Machine-learning estimates, not calculations

α-W(110) on marcasite-type CuSe2(101) | estimated r2SCAN+rVV10 | work of separation: 3.42 J/m²
Fm-3m Ni(111) on Cmcm BaPd(111) | estimated r2SCAN+rVV10 | work of separation: 2.32 J/m²
CuZn(110) deposited on Ta2C(01−12) (anti-CdI2 structure) | estimated r2SCAN+rVV10 (remark: this method has passed no lab check, and failed one on pairs that react) | work of separation: 3.43 J/m²
monoclinic Ta6S(100) on cubic BN(110) | estimated r2SCAN+rVV10 (remark: this method failed a lab check: work of separation) | work of separation: 2.19 J/m²
Fd-3m SrPd2(111) on P6/mmm LaGa2(0001) | estimated r2SCAN+rVV10 | work of separation: 2.04 J/m²
hexagonal Hf(10-10) on trigonal HfTe2(0001) | estimated r2SCAN+rVV10 | work of separation: 1.53 J/m²
Re(0001) deposited on TaB(101) (CrB structure) | estimated r2SCAN+rVV10 (remark: this method has passed no lab check, and failed one on pairs that react) | work of separation: 5.22 J/m²
monoclinic CoGe(001) on trigonal Ag2F(10-10) | estimated r2SCAN+rVV10 | work of separation: 2.1 J/m²
CrB-type TaB(010) on rhombohedral CaCN2(01-12) | estimated r2SCAN+rVV10 (remark: this method failed a lab check: work of separation) | work of separation: 1.45 J/m²
Ag(001) on Bi2O3(010) (bismite structure) | estimated r2SCAN+rVV10 (remark: this method failed a lab check: a work of adhesion's change between two substrates) | work of separation: 0.67 J/m²
tetragonal Sn(100) on PbFCl-type CaHBr(001) | estimated r2SCAN+rVV10 (remark: this method failed a lab check: work of separation) | work of separation: 0.24 J/m²
rhombohedral KPrO2(10-14) on orthorhombic ZnSiN2(010) | estimated r2SCAN+rVV10 | work of separation: 1.59 J/m²